# Predictions of a model fitted to DFT for possibly hypothetical materials (not first-principles results)

We ran ML-r2SCAN+rVV10 on P42/mnm MgF2(110) on P2/c GdTaO4(001) and found that its interface dipole is 0.32 eV.
When Fddd BaAu2P4(001) on I4/mmm Sr2ZnN2(001) is calculated with ML-r2SCAN+rVV10, the interface dipole is 3.06 eV.
We ran ML-r2SCAN+rVV10 on the CdS (112̄0) (P6₃mc)/InGaSb₂ (001) (P4̄m2) [zincblende (100)] interface, coincidence cell 2 and found that its interface dipole is 0.52 eV.
When the Cu₃TaTe₄ (100) (P4̄3m)/ScN (100) (Fm3̄m) interface is calculated with ML-r2SCAN+rVV10, the interface dipole is 0.22 eV.
When the NiO (100) (Fm3̄m)/AlP (110) (F4̄3m) interface is calculated with ML-r2SCAN+rVV10, the interface dipole is -0.92 eV.
When the Ag₂SeO₄ (011) (Fddd)/BaTe (100) (Fm3̄m) interface is calculated with ML-r2SCAN+rVV10, the interface dipole is 0.95 eV.
When the SrHfO₃ (010) (Pnma)/AlGa₃N₄ (010) (Cm) [wurtzite (11-20)] interface is calculated with ML-r2SCAN+rVV10, the interface dipole is -1.21 eV.
We ran ML-r2SCAN+rVV10 on Cmcm HfGe2(001) on Pnma YScO3(001) and found that its interface dipole is 1.22 eV.
We ran ML-r2SCAN+rVV10 on the TlBr (110) (Pm3̄m)/InS (010) (Pnnm) interface and found that its interface dipole is -1.50 eV.
When the CsF (100) (Fm3̄m)/CdS (110) (F4̄3m) interface is calculated with ML-r2SCAN+rVV10, the interface dipole is -2.25 eV.
When the Cs₂Se₃ (010) (Cmc2₁)/BaTiO₃ (112̄0) (R3m) interface is calculated with ML-r2SCAN+rVV10, the interface dipole is -1.45 eV.
We ran ML-r2SCAN+rVV10 on I-42d ZnSnP2(100) on P-4m2 HgCdTe2(001) [zincblende (100)] and found that its interface dipole is 0.26 eV.
When the MnGa (101) (P4/mmm)/AgYTe₂ (100) (P4̄2₁m) interface, coincidence cell 2 is calculated with ML-r2SCAN+rVV10, the interface dipole is -0.56 eV.
When the ZrTe₂ (0001) (P3̄m1)/MgBr₂ (0001) (P3̄m1) interface is calculated with ML-r2SCAN+rVV10, the interface dipole is 0.14 eV.
We ran ML-r2SCAN+rVV10 on the TiN (100) (Fm3̄m)/LaNbO₄ (110) (C2/c) interface and found that its interface dipole is 1.21 eV.
We ran ML-r2SCAN+rVV10 on the Nb₂AlC (101̄0) (P6₃/mmc)/TbN (100) (Fm3̄m) interface and found that its interface dipole is 1.31 eV.